# A fitted model's guesses for possibly hypothetical materials

With ML-HSE06+SOC, we obtain for the interface of Hg0.5625Cd0.4375S with GaAs0.9375Sb0.0625 on a (110) InP substrate (remark: this method failed a lab check) a conduction band offset (GaAs0.9375Sb0.0625 relative to Hg0.5625Cd0.4375S) of 0.44 eV.

With ML-r2SCAN with HSE06 band edges, we obtain for a HfGe2/ZnTe(110) Schottky contact (remark: this method failed a lab check) a Schottky barrier to the conduction band of 1.04 eV.

Calculations on CsCuTe10Mo3W (space group P-3, trigonal) with ML-r²SCAN yield a shear modulus of 13.8 GPa.

With ML-r²SCAN, we obtain for paired Bi-on-Zn and Zn-on-Bi antisites in Bi2ZnO4 (space group Fd-3m, cubic) (charge: 0) a formation energy of a close antisite pair of 1.02 eV.